{"compound": "Ba2P2S6", "space_group": "P21/c", "method": "ML-r2SCAN meta-GGA", "electronic dielectric constant": 4.43}
{"compound": "La2(SeO4)3(31-1)", "space_group": "C2/c, no. 15", "method": "ML-r2SCAN meta-GGA", "specific surface energy [J/m2]": 0.40}
{"compound": "CaY6ThC10", "space_group": "Pm", "system": "(100) surface", "method": "ML-r2SCAN meta-GGA", "E_ads(F) from r2SCAN [eV]": -3.18}
{"compound": "Fd-3m La2Zr2O7 (110) covered by Im-3m K (100)", "method": "ML-r2SCAN+rVV10 with HSE06 band edges", "remark": "this method failed a lab check", "ΦBn [eV]": 0.88}